Estimated by a model fitted to DFT

| Formula | Functional | Remark | Interfacial work of separation [J/m^2] |
|---|---|---|---|
| CaMg₂Sb₂(0001) covered by RbHoSe₂(0001) | ML-r2SCAN+rVV10 | - | 0.2 |
| CaAg(001) covered by Zn(0001) | ML-r2SCAN+rVV10 | - | 1.6 |
| Zr₅Te₄(100) covered by SrRuO₃(100) | ML-r2SCAN+rVV10 | - | 2 |
| ZrSe₃(001) covered by CuAu(110) | ML-r2SCAN+rVV10 | this method failed a lab check: work of separation | 1 |
| rhombohedral Al₂O₃(112̄3) covered by ThNi₂(0001) | ML-r2SCAN+rVV10 | this method failed a lab check: work of separation | 1.9 |
| TbZn(111) covered by Ta(110) | ML-r2SCAN+rVV10 | - | 3.2 |
| Cmcm CaAg(001) on I4/mmm Y2BiO2(101) | ML-r2SCAN+rVV10 | - | 1.4 |
| Ta₃I₇(001) covered by Hf₃Si₂(100) | ML-r2SCAN+rVV10 | this method failed a lab check: work of separation | 1 |
| I4/mmm TaNi2(110) on Cmcm Nb2B3(010) | ML-r2SCAN+rVV10 | - | 4.4 |
| rhombohedral Ga₂O₃(0001) covered by TbHg(111) | ML-r2SCAN+rVV10 | this method failed a lab check: work of separation | 3.4 |
| interface between Pb(111) and V-terminated V₃Si(001) | ML-r2SCAN+rVV10 | this method has passed no lab check, and failed one on pairs that react | 2.1 |
| Fm-3m LaMg3(110) on Pnnm OsP2(010) | ML-r2SCAN+rVV10 | this method failed a lab check: work of separation | 2.7 |
| Mo₂C(010) covered by YMg(110) | ML-r2SCAN+rVV10 | - | 3.6 |
| Fd-3m LuRh2(100) on I4/mmm Y2BiO2(101) | ML-r2SCAN+rVV10 | - | 2.4 |
| ThO₂(111) covered by Ge(100) | ML-r2SCAN+rVV10 | - | 0.7 |
| InNbO₄(010) covered by Mo₅Si₃(101) | ML-r2SCAN+rVV10 | this method failed a lab check: work of separation | 2.1 |